The tabulated ML-estimated shear modulus of Zn0.74Fe0.18Mg0.076Ni0.004Al2O4 is 102 gigapascals.